amorphous Hf61Lu22Ta10Ni7 oxide by ML-r2SCAN+rVV10 (remark: a learned potential made the glass) => Young's modulus E 136 GPa
amorphous 24.2Y$_{2}$O$_{3}$-34.8ZrO$_{2}$-22.4MgO-18.6SiO$_{2}$ (mol%) by ML-r2SCAN+rVV10 (remark: a learned potential made the glass) => Young's modulus E 117 GPa
amorphous Ni72P25Zr3 by ML-DFT-r2SCAN (remark: a learned potential made the glass; the modulus is about 15% above a fully relaxed glass's) => Young's modulus E 124 GPa
Ni$_{68}$Co$_{17}$Ta$_{15}$ glass by ML-DFT-r2SCAN (remark: a learned potential made the glass; the modulus is about 15% above a fully relaxed glass's) => Young's modulus E 145 GPa
amorphous 50.4Nb$_{2}$O$_{5}$-49.6TiO$_{2}$ (mol%) by ML-r2SCAN+rVV10 (remark: a learned potential made the glass) => Young's modulus E 81 GPa
amorphous 49.3Ta$_{2}$O$_{5}$-50.7TiO$_{2}$ (mol%) by ML-r2SCAN+rVV10 (remark: a learned potential made the glass) => Young's modulus E 98 GPa
amorphous Si$_{49}$Co$_{51}$ by ML-DFT-r2SCAN (remark: a learned potential made the glass; the modulus is about 15% above a fully relaxed glass's) => Young's modulus E 185 GPa
amorphous 93.9HfO$_{2}$-2Nb$_{2}$O$_{5}$-4.1MgO (mol%) by ML-r2SCAN+rVV10 (remark: a learned potential made the glass) => Young's modulus E 148 GPa
amorphous 50.4In$_{2}$O$_{3}$-43.6SiO$_{2}$-6SnO$_{2}$ (mol%) by ML-r2SCAN+rVV10 (remark: a learned potential made the glass) => Young's modulus E 95 GPa
amorphous Zr47N47Ta6 by ML-DFT-r2SCAN (remark: a learned potential made the glass; the modulus is about 15% above a fully relaxed glass's) => Young's modulus E 190 GPa
amorphous W75B25 by ML-DFT-r2SCAN (remark: a learned potential made the glass; the modulus is about 15% above a fully relaxed glass's) => Young's modulus E 269 GPa
amorphous Bi$_{0.59}$Si$_{0.41}$O$_{1.077}$N$_{0.419}$ by ML-r2SCAN+rVV10 (remark: a learned potential made the glass) => Young's modulus E 69 GPa
amorphous Si$_{0.88}$Hf$_{0.12}$O$_{0.8}$N$_{0.8}$ by ML-r2SCAN+rVV10 (remark: a learned potential made the glass) => Young's modulus E 156 GPa
amorphous Cu44Al29La27 oxynitride with 17% N by ML-r2SCAN+rVV10 (remark: a learned potential made the glass) => Young's modulus E 88 GPa
Al$_{75}$B$_{25}$ glass (mass density 2.044 g cm⁻³) by ML-r2SCAN+rVV10 (remark: a learned potential made the glass) => Young's modulus E 105 GPa
amorphous 49.6Y$_{2}$O$_{3}$-40SiO$_{2}$-10.4Al$_{2}$O$_{3}$ (mol%) by ML-r2SCAN+rVV10 (remark: a learned potential made the glass) => Young's modulus E 106 GPa
amorphous 49.7SiO$_{2}$-37.3CaO-13B$_{2}$O$_{3}$ (mol%) by ML-r2SCAN+rVV10 (remark: a learned potential made the glass) => Young's modulus E 62 GPa
amorphous In74Sb14Si12 oxide by ML-r2SCAN+rVV10 (remark: a learned potential made the glass) => Young's modulus E 102 GPa
amorphous 62.6Ga$_{2}$O$_{3}$-37.4SnO$_{2}$ (mol%) by ML-r2SCAN+rVV10 (remark: a learned potential made the glass) => Young's modulus E 126 GPa
amorphous 70.9Y$_{2}$O$_{3}$-10.9Bi$_{2}$O$_{3}$-18.2SiO$_{2}$ (mol%) by ML-r2SCAN+rVV10 (remark: a learned potential made the glass) => Young's modulus E 98 GPa
amorphous Ge$_{39}$Se$_{44}$Te$_{17}$ by ML-r2SCAN+rVV10 (remark: a learned potential made the glass) => Young's modulus E 21.7 GPa
amorphous Si$_{67}$N$_{21}$H$_{6}$O$_{6}$ (mass density 2.493 g cm⁻³) by ML-r2SCAN+rVV10 (remark: a learned potential made the glass) => Young's modulus E 133 GPa
amorphous Si$_{65}$C$_{18}$N$_{12}$B$_{5}$ (mass density 2.329 g cm⁻³) by ML-r2SCAN+rVV10 (remark: a learned potential made the glass) => Young's modulus E 140 GPa
amorphous Ge$_{14}$Te$_{19}$Se$_{67}$ by ML-r2SCAN+rVV10 (remark: a learned potential made the glass) => Young's modulus E 14.4 GPa
amorphous 67GeO$_{2}$-22SiO$_{2}$-11ZrO$_{2}$ (mol%) by ML-r2SCAN+rVV10 (remark: a learned potential made the glass) => Young's modulus E 51.8 GPa
amorphous Zn$_{0.73}$Ca$_{0.22}$Zr$_{0.05}$O$_{0.929}$N$_{0.081}$ by ML-r2SCAN+rVV10 (remark: a learned potential made the glass) => Young's modulus E 86 GPa
amorphous 29.9Ta$_{2}$O$_{5}$-46.8HfO$_{2}$-23.4TiO$_{2}$ (mol%) by ML-r2SCAN+rVV10 (remark: a learned potential made the glass) => Young's modulus E 112 GPa
amorphous O$_{40}$H$_{19}$B$_{41}$ (mass density 2.007 g cm⁻³) by ML-r2SCAN+rVV10 (remark: a learned potential made the glass) => Young's modulus E 84 GPa
amorphous 35.1Bi$_{2}$O$_{3}$-47.3SiO$_{2}$-17.6PbO (mol%) by ML-r2SCAN+rVV10 (remark: a learned potential made the glass) => Young's modulus E 48.9 GPa
amorphous C62Ti24Nb14 by ML-DFT-r2SCAN (remark: a learned potential made the glass; the modulus is about 15% above a fully relaxed glass's) => Young's modulus E 197 GPa
amorphous 95ZrO$_{2}$-5SiO$_{2}$ (mol%) by ML-r2SCAN+rVV10 (remark: a learned potential made the glass) => Young's modulus E 137 GPa
amorphous Ti15Al66W16Ta3 by ML-DFT-r2SCAN (remark: a learned potential made the glass; the modulus is about 15% above a fully relaxed glass's) => Young's modulus E 140 GPa